Surrogate-model predictions

Crystal	Functional	Remark	Work per unit area to separate the interface into two free surfaces [J/m²]
P-62m Pd2Si(0001) on P213 CoSi(111)	ML-estimated r2SCAN+rVV10	-	4.4
Im-3m W(111) on Pnma PtGe(001)	ML-estimated r2SCAN+rVV10	-	3.8
Cmcm CaSO4(100) on I41/a SrAu2O4(100)	ML-estimated r2SCAN+rVV10	-	0.8
Pt3Te4(0001)/InAs(110)	ML-estimated r2SCAN+rVV10	this method failed a lab check: work of separation	0.4
Ccce AuSn4(001) on R-3m Sb(0001)	ML-estimated r2SCAN+rVV10	-	0.5
P21/m TaSe3(10-2) on P21/m Ta2Se3(10-1)	ML-estimated r2SCAN+rVV10	-	0.5
Au(110)/Ag2BaS2(10-11)	ML-estimated r2SCAN+rVV10	this method failed a lab check: work of separation	1.2
P21/m Pt6Si5(001) on P63/mmc Ti2GaC(10-10)	ML-estimated r2SCAN+rVV10	-	2.3